Estimates from a network trained on simulations for known or invented materials:

ML-PBEsol run on tetragonal CsScRu₄As₄ (P4/mmm) finished: rigidity modulus = 38.5 GPa
ML-r2SCAN+rVV10 run on Si-Ba-B-O-N glass (cation ratio Si:Ba:B = 40:31:29, N/(N+O) = 0.56) (remark: a learned potential made the glass) finished: energy of formation ΔE_f = -1.96 eV/atom
ML-r2SCAN run on tetragonal Nb₂Ga₁₃Pd₃PtAu₃ (P4̄2m) finished: plasma frequency ω_p = 3.94 eV
ML-r2SCAN run on trigonal C₃Br₄Cl₂F₃ (P3) finished: electron effective mass = 4.4 mₑ